Calculated results with some random noise added

compound; symmetry; case; theory; remark; result
m-HfO2; -; Nb_Hf-N_i complex; approximate HSE06; "Nb_Hf–N_i(-2) can rearrange into a lower defect; Nb_Hf–N_i can rearrange into a lower defect; N_i(-3) can rearrange into a lower defect; the host may rearrange around N_i(-3); N_i can rearrange into a lower defect"; fixed-charge binding energy for Nb_Hf(+1) + N_i(-3) → Nb_Hf–N_i(-2) 1.34 eV
HfZrO4; Pc; single Al atom replacing Hf next to one Y atom in place of a host Hf atom, an ordered alloy; approximate HSE06; -; energy lowering upon pairing, Al_Hf(-1) + Y_Hf(-1) → Al_Hf–Y_Hf(-2) 0.32 eV
bixbyite In2O3; -; O monovacancy and the O vacancy side by side; approximate HSE06; -; E_B (neutral) 0.69 eV
wurtzite AlN; -; single H interstitial and the Zr_Al substitutional defect on neighbouring sites; approximate HSE06; -; E_B (neutral) 3.21 eV
wurtzite GaN; -; nearest-neighbor pair of a missing Ga atom and Sc on the Ga site; approximate HSE06; Sc_Ga–v_Ga can rearrange into a lower defect; binding energy of the +1 complex 0.25 eV
alpha-Al2O3; R-3c; C on O's site next to interstitial Cu; approximate HSE06; "the host may rearrange around C_O–Cu_i(-3); the host may rearrange around Cu_i(-1); a level of C_O–Cu_i may be missing"; complex binding energy, C_O(-2) + Cu_i(-1) → C_O–Cu_i(-3) 0.76 eV